Estimates from a network trained on simulations for materials that may not exist

When monoclinic K2Zn2O3 [No. 14] is calculated with ML-r2SCAN, the estimated direct gap Eg^dir is 1.95 eV.
We ran ML-HSE06 on C12H14N2O [P1] and found that its estimated direct gap Eg^dir is 4.33 eV.
When Lu2CuS4 [Fd-3m] is calculated with ML-r2SCAN0, the estimated direct gap Eg^dir is 1.06 eV.
We ran ML-r2SCAN+U on Nd3AlO6 [Cmc21] (remark: 4f levels left out) and found that its estimated direct gap Eg^dir is 4.80 eV.
When monoclinic AgHfWO6 [No. 15] is calculated with ML-HSE06, the estimated direct gap Eg^dir is 1.80 eV.
We ran ML-r2SCAN+rVV10 on triclinic C16H12Br2N4O2 [No. 2] and found that its estimated direct gap Eg^dir is 2.73 eV.
We ran ML-r2SCAN on triclinic KNa2P3O6N3H3·2H2O [No. 2] and found that its estimated direct gap Eg^dir is 5.52 eV.
When monoclinic CdSO4·H2O [No. 14] is calculated with ML-HSE06, the estimated direct gap Eg^dir is 5.66 eV.
When C4H6InO3 [I-42d] is calculated with ML-r2SCAN+rVV10, the estimated direct gap Eg^dir is 4.49 eV.
When triclinic C24H12I4Mg2 [No. 2] is calculated with ML-HSE06, the estimated direct gap Eg^dir is 2.87 eV.
We ran ML-HSE06 on triclinic SrLi3Cu2Rh3F18 [No. 1] and found that its estimated direct gap Eg^dir is 3.32 eV.
We ran ML-r2SCAN+rVV10 on cubic Cs2SrCdCl6 [No. 225] and found that its estimated direct gap Eg^dir is 4.89 eV.
We ran ML-r2SCAN on monoclinic Ti3PO6 [No. 9] and found that its estimated direct gap Eg^dir is 0.55 eV.
We ran ML-HSE06 on monoclinic NiCl6F2 [No. 12] and found that its estimated direct gap Eg^dir is 1.90 eV.
When trigonal CaV2W4S12 [No. 162] is calculated with ML-r2SCAN+rVV10, the estimated direct gap Eg^dir is 0.76 eV.
When K2PrBiS4 [P-1] is calculated with ML-HSE06 (remark: 4f levels left out), the estimated direct gap Eg^dir is 2.93 eV.
We ran ML-r2SCAN on monoclinic Ag16Mg8ScGa7F56 [No. 12] and found that its estimated direct gap Eg^dir is 2.27 eV.
We ran ML-HSE06 on tetragonal Rb6SmInF12 [No. 83] (remark: 4f levels left out) and found that its estimated direct gap Eg^dir is 7.22 eV.
We ran ML-HSE06 on Rb3Ag3NpS8 [R-3m] and found that its estimated direct gap Eg^dir is 1.35 eV.
When monoclinic Sr(O2)N [No. 12] is calculated with ML-HSE06, the estimated direct gap Eg^dir is 2.30 eV.
When orthorhombic Bi3InSe6 [No. 36] is calculated with ML-HSE06, the estimated direct gap Eg^dir is 1.55 eV.
We ran ML-HSE06 on trigonal GaPHF [No. 164] and found that its estimated direct gap Eg^dir is 2.89 eV.
We ran ML-HSE06+D3 on hexagonal LiSO [No. 177] and found that its estimated direct gap Eg^dir is 3.70 eV.
We ran ML-HSE06 on monoclinic KAg7Pb2O7 [No. 5] and found that its estimated direct gap Eg^dir is 1.60 eV.
We ran ML-r2SCAN+rVV10 on Na2BiUSe4 [P2/m] and found that its estimated direct gap Eg^dir is 0.44 eV.
When Cs2Ba2NpO6 [C2/m] is calculated with ML-HSE06, the estimated direct gap Eg^dir is 4.02 eV.
We ran ML-r2SCAN on Li13As4N10Cl3 [Fm-3m] and found that its estimated direct gap Eg^dir is 3.19 eV.
When orthorhombic LiTcO4 (lithium pertechnetate) [No. 63] is calculated with ML-r2SCAN, the estimated direct gap Eg^dir is 3.57 eV.
When orthorhombic Na6NiP(PO4)2 [No. 44] is calculated with ML-HSE06, the estimated direct gap Eg^dir is 1.84 eV.
We ran ML-HSE06 on trigonal ordered SnTe0.5Se0.5 [No. 147] and found that its estimated direct gap Eg^dir is 0.81 eV.
When monoclinic C16H16BrF3O2 [No. 4] is calculated with ML-HSE06, the estimated direct gap Eg^dir is 4.67 eV.
When monoclinic Sr2CdI6 [No. 14] is calculated with ML-r2SCAN, the estimated direct gap Eg^dir is 3.12 eV.